Calculated results with some random noise added

{"formula": "monoclinic HfO2", "sg": "P21/c", "case": "interstitial N next to interstitial N", "xc": "approximate HSE06", "remark": "N_i–N_i(+6) may not be converged; N_i can rearrange into a lower defect", "binding energy (positive if they attract) (N_i(+3) + N_i(+3) → N_i–N_i(+6)) [eV]": -1.28}